Q: What does ML-DFT (r2SCAN) give for TaPt9Al2 [P4/mmm]?
A: The resistivity at 300 K is 32.2 μΩ cm.

Task: estimate the ML-PBEsol + SOC result for La2Ga2Pd3Pt [#65].
Answer: resistivity at 300 K 38.9 μΩ cm

Task: estimate the ML-DFT (r2SCAN) result for ScPd2Zn9 [#166].
Answer: resistivity at 300 K 28.3 μΩ cm

Q: What does ML-PBEsol + SOC give for Nb12V8Co6Mo9 [#123]?
A: The resistivity at 300 K is 35.6 μΩ cm.

Task: estimate the ML-DFT (r2SCAN) result for ScAuSn [#216].
Answer: resistivity at 300 K 42.7 μΩ cm

Q: What does ML-DFT (r2SCAN) give for CuAuZn2 [#225]?
A: The resistivity at 300 K is 6.3 μΩ cm.

Q: What does ML-DFT (r2SCAN) give for Y5ThN4 [#12]?
A: The resistivity at 300 K is 53 μΩ cm.

Q: What does ML-PBEsol + SOC give for ordered Si0.4Sn0.6Sb3 [#12]?
A: The resistivity at 300 K is 59 μΩ cm.

Task: estimate the ML-DFT (r2SCAN) result for ordered YAl0.5Ga1.5 [#65].
Answer: resistivity at 300 K 23.1 μΩ cm

Q: What does ML-DFT (r2SCAN) give for Mg3Zn9In3Fe6Si7 [P-3m1]?
A: The resistivity at 300 K is 41.2 μΩ cm.

Task: estimate the ML-DFT (r2SCAN) result for CuLaNi2Ge2 [#111].
Answer: resistivity at 300 K 25.5 μΩ cm

Task: estimate the ML-DFT (r2SCAN) result for Ca3HfMn5Ni9Ag18 [#123].
Answer: resistivity at 300 K 14.9 μΩ cm

Q: What does ML-DFT (r2SCAN) give for MgGaSn [I4mm]?
A: The resistivity at 300 K is 9.9 μΩ cm.

Task: estimate the ML-DFT-PBEsol result for TaMn3As3P [#150].
Answer: resistivity at 300 K 105 μΩ cm

Task: estimate the ML-DFT (r2SCAN) result for ScTa2V12Cr3Ru11 [R-3m].
Answer: resistivity at 300 K 32.0 μΩ cm

Task: estimate the ML-DFT (r2SCAN) result for Ag3Al [#221].
Answer: resistivity at 300 K 5.0 μΩ cm